Machine-learning estimates, not calculations

formula & functional & remark & result \\
\hline
film of GeS(100) on Cs$_2$S(001) & surrogate r2SCAN+rVV10 & - & work of separation per unit area 0.5 J/m^2 \\
film of ZrIr$_3$(111) on HfSe$_2$(0001) & surrogate r2SCAN+rVV10 & this method failed a lab check: work of separation & work of separation per unit area 1.4 J/m^2 \\
R-3m Y2C(10-14) on P63/mmc Mo2GaC(0001) & surrogate r2SCAN+rVV10 & - & work of separation per unit area 3.2 J/m^2 \\
P-4m2 InGaP2(112) [zincblende (110)] on I-42d CuGaSe2(110) & surrogate r2SCAN+rVV10 & - & work of separation per unit area 1.5 J/m^2 \\
film of As$_2$Se$_3$(010) on PdP$_2$O$_6$(010) & surrogate r2SCAN+rVV10 & - & work of separation per unit area 0.3 J/m^2 \\
P4/mmm MnIr(110) on Pm-3m ErMg(111) & surrogate r2SCAN+rVV10 & - & work of separation per unit area 3.4 J/m^2 \\
film of Nb$_3$Pt(100) on NiSb(10$\bar{1}$0) & surrogate r2SCAN+rVV10 & - & work of separation per unit area 3.2 J/m^2 \\
film of HfSi(001) on TiAlN$_2$(001) [rock salt (100)] & surrogate r2SCAN+rVV10 & - & work of separation per unit area 1.9 J/m^2 \\
film of Ca$_2$PI(10$\bar{1}$4) on OsAs$_2$(101) & surrogate r2SCAN+rVV10 & - & work of separation per unit area 1.1 J/m^2 \\
film of HfTe$_3$(001) on Ta(110) & surrogate r2SCAN+rVV10 & - & work of separation per unit area 2.4 J/m^2 \\
YPO$_4$(100)–Ba(110) interface & surrogate r2SCAN+rVV10 & this method failed a lab check: a work of adhesion's change between two substrates & interface separation energy 0.9 J/m^2 \\
film of GaS(0001) on SrMg$_2$Sb$_2$(0001) & surrogate r2SCAN+rVV10 & - & work of separation per unit area 0.3 J/m^2 \\
I4/mmm Hf3Te2(001) on P-43m Cu3TaSe4(100) & surrogate r2SCAN+rVV10 & this method failed a lab check: work of separation & work of separation per unit area 0.5 J/m^2 \\
film of Mo$_3$Ga(111) on Mg$_2$Si(111) & surrogate r2SCAN+rVV10 & this method failed a lab check: work of separation & work of separation per unit area 2.5 J/m^2 \\
film of TiAl$_3$(101) on NbBO$_4$(110) & surrogate r2SCAN+rVV10 & this method failed a lab check: work of separation & work of separation per unit area 2.5 J/m^2 \\
film of Hf(0001) on Zr$_2$Si(101) & surrogate r2SCAN+rVV10 & - & work of separation per unit area 3.3 J/m^2 \\
Cmc21 Gd3GaO6(110) on R-3 ZnTiO3(10-14) & surrogate r2SCAN+rVV10 & - & work of separation per unit area 1.4 J/m^2 \\
Al-ended Ti$_2$AlC(0001)–Pb(001) interface & surrogate r2SCAN+rVV10 & this method has passed no lab check, and failed one on pairs that react & interface separation energy 1.2 J/m^2 \\
film of V$_3$Ge(100) on Sc$_2$C(0001) & surrogate r2SCAN+rVV10 & - & work of separation per unit area 3.1 J/m^2 \\
RuO$_2$(100)–Fe(110) interface & surrogate r2SCAN+rVV10 & this method has passed no lab check, and failed one on pairs that react & interface separation energy 3.8 J/m^2 \\
Pm-3m HoHg(111) on P-6m2 WC(10-10) & surrogate r2SCAN+rVV10 & - & work of separation per unit area 3.2 J/m^2 \\
film of Cu$_3$VSe$_4$(100) on Ca$_3$Ti$_2$O$_7$(100) & surrogate r2SCAN+rVV10 & - & work of separation per unit area 1 J/m^2 \\
film of SrMg(110) on c-BN(110) & surrogate r2SCAN+rVV10 & this method failed a lab check: work of separation & work of separation per unit area 1.2 J/m^2 \\
Na(110) on ZnF2(110) (rutile structure) & surrogate r2SCAN+rVV10 & this method failed a lab check: a work of adhesion's change between two substrates & interface separation energy 1.5 J/m^2 \\